Estimates from a network trained on simulations (not simulated directly):

Compound & Symmetry & Case & Method & Remark & Result \\
\hline
Zr(CO3)2 & Pbcn & - & ML-r2SCAN+rVV10 & - & mean electron effective mass 1.53 m_e \\
Al$_2$SiTe & I-42d, tetragonal & substitutional titanium on the aluminum site (Ti$_{Al}$), in the growth regime where the defect forms most readily & ML-r2SCAN+rVV10 with HSE06 band edges & further charges may be stable & formation energy with Fermi level in mid gap 2.72 eV \\
ZnAg$_2$SiTeS$_3$ & P1, triclinic & - & ML-r2SCAN & - & static dielectric constant 9.6 \\
ZrNpH$_{10}$C$_{10}$Br$_6$ & P-1, triclinic & - & ML-HSE06 & - & estimated band gap 2.48 eV \\
ZrSi$_2$ (001)/Cu$_2$CdSiTe$_4$ (001) stack & - & - & ML-r2SCAN+rVV10 with HSE06 band edges & this method failed a lab check & electron barrier 0.59 eV \\
AlIr$_2$TaY & I-4m2, tetragonal & (112) slab & ML-r2SCAN & - & surface energy 1.83 J/m2 \\
Ca2BN2Br & R-3m & - & ML-r2SCAN & - & bulk modulus 59 GPa \\
melt-quenched amorphous Si$_{19.1}$Al$_{14.7}$Zr$_6$O$_{36.8}$N$_{23.5}$ & - & - & ML-r2SCAN+rVV10 & a learned potential made the glass & density 3.37 g/cm³ \\
ZnRhNiSc & F-43m, cubic & - & ML-r2SCAN & - & estimated band gap 0.00 eV \\
BaZr0.5Ti0.5O3/PbZrO3 on La0.5Y0.5ScO3(001) & - & - & an ML model of a dielectric-dependent hybrid+SOC & this method failed a lab check & electron barrier from the first layer into the second 0.08 eV \\
ZrHf$_3$Po$_8$Te$_3$O$_9$ & Pm, monoclinic & V$_{Po}$ migration, path: the easiest & ML-r2SCAN on a learned potential's paths & - & migration barrier 0.88 eV \\
K0.5Na0.5Ta0.25Nb0.75O3/Sr0.5Pb0.5Zr0.5Ti0.5O3 on KTaO3(001) & - & - & an ML model of a dielectric-dependent hybrid+SOC & this method failed a lab check & electron barrier from the first layer into the second 1.17 eV \\